Machine-learning estimates, not calculations

ML-predicted HSE06 run on zinc-blende AlAs (F-43m), N on As's site next to interstitial H finished: binding energy (N(As) (q = 0) + H(i) (q = -1) -> (N(As)–H(i)) (q = -1), positive means attraction) = 0.83 eV
ML-predicted HSE06 run on 4H-SiC (P63mc), B on Si's site next to Bi on Si's site finished: binding energy (Fermi energy at the conduction band edge, positive means attraction) = 0 eV
ML-HSE06 run on bixbyite In2O3, H-Te pair (H(i)–Te(O)) finished: binding energy (Te(O) (q = +6) + H(i) (q = +1) -> (Te(O)–H(i)) (q = +7), positive means attraction) = -1.57 eV
ML-estimated HSE06 run on monoclinic HfO2, P-In pair (P(Hf)–In(Hf)) finished: binding energy (Fermi energy at the conduction band edge, positive means attraction) = -0.31 eV
ML-HSE06 run on hexagonal La2O3 (P-3m1), Ca on La's site next to Sr on La's site finished: binding energy (Ca(La) (q = 0) + Sr(La) (q = 0) -> (Ca(La)–Sr(La)) (q = 0), positive means attraction) = 0.66 eV
ML-estimated HSE06 run on B1 MgO, Sn-Li pair (Sn(Mg)–Li(Mg)) finished: binding energy (Li(Mg) (q = -1) + Sn(Mg) (q = 0) -> (Li(Mg)–Sn(Mg)) (q = -1), positive means attraction) = 0.18 eV
ML-predicted HSE06 run on wurtzite AlN (P63mc), C on N's site next to interstitial C finished: binding energy (C(N) (q = -1) + C(i) (q = +1) -> (C(N)–C(i)) (q = 0), positive means attraction) = 2.34 eV
ML-HSE06 run on wurtzite GaN (P63mc), Mo on Ga's site next to P on N's site finished: binding energy (Mo(Ga) (q = 0) + P(N) (q = 0) -> (Mo(Ga)–P(N)) (q = 0), positive means attraction) = 0.45 eV
ML-HSE06 run on monoclinic O2Zr (P2_1/c, No. 14), O-Ag pair (O(i)–Ag(Zr)) finished: binding energy (Ag(Zr) (q = -3) + O(i) (q = -2) -> (Ag(Zr)–O(i)) (q = -5), positive means attraction) = -0.59 eV
ML-HSE06 run on α-quartz O2Si, Fe-Hf pair (Fe(i)–Hf(Si)) finished: binding energy (Fermi energy at the conduction band edge, positive means attraction) = 0.85 eV
ML-HSE06 run on h-BN (P63/mmc), Be on B's site next to interstitial K finished: binding energy (Be(B) (q = 0) + K(i) (q = +1) -> (Be(B)–K(i)) (q = +1), positive means attraction) = 1.08 eV
ML-predicted HSE06 run on beta-N4Si3 (P6_3/m, No. 176), Sr-Li pair (Sr(Si)–Li(Si)) finished: binding energy (Fermi energy at mid-gap, positive means attraction) = -0.6 eV
ML-HSE06 run on diamond-cubic Ge (Fd-3m), As on Ge's site next to interstitial Li finished: binding energy (Fermi energy at the conduction band edge, positive means attraction) = 0.05 eV
estimated HSE06 run on monoclinic Ga2O3, La-C pair (La(Ga)–C(O)) finished: binding energy (Fermi energy at the conduction band edge, positive means attraction) = -0.47 eV
ML-estimated HSE06 run on zinc-blende SiGe (F-43m), Re on Si's site next to S on Ge's site, an ordered alloy finished: binding energy (Fermi energy at the valence band edge, positive means attraction) = 0 eV
surrogate HSE06 run on rutile SnO2 (P42/mnm), Zr on Sn's site next to a vacancy of Sn finished: binding energy (Zr(Sn) (q = 0) + V(Sn) (q = 0) -> (Zr(Sn)–V(Sn)) (q = 0), positive means attraction) = 1.12 eV
ML-estimated HSE06 run on alpha-Al2O3, Zn-Sb pair (Zn(Al)–Sb(Al)) finished: binding energy (Sb(Al) (q = -2) + Zn(Al) (q = -1) -> (Sb(Al)–Zn(Al)) (q = -3), positive means attraction) = -0.55 eV
ML-predicted HSE06 run on sinoite (N2OSi2), vacancy-Ni pair (V(O)–Ni(Si)) finished: binding energy (Ni(Si) (q = -2) + V(O) (q = -1) -> (Ni(Si)–V(O)) (q = -3), positive means attraction) = 0.86 eV
ML-HSE06 run on monoclinic ordered Hf0.5Zr0.5O2 (Pc, No. 7), P-Na pair (P(Hf)–Na(Hf)), an ordered alloy finished: binding energy (Fermi energy at the conduction band edge, positive means attraction) = -0.74 eV
ML-predicted HSE06 run on wurtzite OZn, H-Te pair (H(i)–Te(O)) finished: binding energy (Te(O) (q = +1) + H(i) (q = +1) -> (Te(O)–H(i)) (q = +2), positive means attraction) = -0.23 eV
ML-predicted HSE06 run on hafnon (HfO4Si), Mg-Al pair (Mg(Si)–Al(Si)) finished: binding energy (Al(Si) (q = -1) + Mg(Si) (q = +1) -> (Al(Si)–Mg(Si)) (q = 0), positive means attraction) = 0.78 eV
surrogate HSE06 run on 2H-S2W (P6_3/mmc, No. 194), O-Hf pair (O(S)–Hf(W)) finished: binding energy (Fermi energy at the conduction band edge, positive means attraction) = 0.45 eV
ML-HSE06 run on zinc-blende CdTe, O-Ag pair (O(i)–Ag(Cd)) finished: binding energy (Ag(Cd) (q = -1) + O(i) (q = 0) -> (Ag(Cd)–O(i)) (q = -1), positive means attraction) = 0.05 eV
ML-estimated HSE06 run on anatase O2Ti, H-B pair (H(i)–B(Ti)) finished: binding energy (B(Ti) (q = 0) + H(i) (q = +1) -> (B(Ti)–H(i)) (q = +1), positive means attraction) = 0.57 eV